# Surrogate-model predictions for known or invented materials

| crystal | space group | case | method | remark | result |
|---|---|---|---|---|---|
| Ag3Sn (100) (Pmmn) contact to K2SiF6 (111) (Fm-3m) | - | - | ML-r²SCAN+rVV10 with HSE06 band edges | this method failed a lab check | barrier height ΦBn 4.60 eV |
| Sc2CdHg4GeTe9 | P21/c | temperature: 300 | ML-r²SCAN | - | average lattice thermal conductivity κL at 300 K without isotope scattering (Boltzmann transport equation, r2SCAN) 0.33 W/(m·K) |
| orthorhombic LiBr | Immm | - | ML-r²SCAN and r²SCAN+rVV10 | - | low-frequency dielectric constant 11.0 |
| a-Si0.67Al0.19Ta0.14O1.388N0.391 | - | - | an ML model of a learned potential | - | specific mass 3.34 g/cm3 |
| a-(Al2O3)0.8(Y2O3)0.2 | - | - | ML-r²SCAN | a learned potential made the glass | static k value 10.5 |
| triclinic C6H26Br4O10S2 | P-1 | - | ML-r²SCAN+rVV10 | - | hole effective mass mh* 7.9 mₑ |
| hexagonal NiPdS | P-62m | paired Ni-on-Pd and Pd-on-Ni antisites, charge: 0 | ML-r²SCAN | - | formation energy of a pair of neighbouring anti-site defects 0.52 eV |
| monoclinic Al3Ga3F16 | Cm | - | ML-HSE | - | estimated band gap 6.01 eV |
| monoclinic Tb3Hg4MoS8 | P2 | - | ML-r²SCAN+rVV10 | - | enthalpy of formation -1.24 eV/atom |
| a-Se63S37 (at.%) | - | - | ML-r²SCAN with HSE06's shift | a learned potential made the glass; this method failed a lab check | estimated Tauc optical gap 1.75 eV |
| rhombohedral Sc2C3TeO12 | R3 | temperature: 300 | ML-r²SCAN | - | average lattice thermal conductivity κL at 300 K without isotope scattering (Boltzmann transport equation, r2SCAN) 1.52 W/(m·K) |
| triclinic Na2SiO2(OH)2·4H2O | P-1 | substitutional aluminum impurity at the silicon site (Al(Si)) | ML-HSE | further charges may be stable | (+1/0) level relative to the valence band maximum 0.98 eV |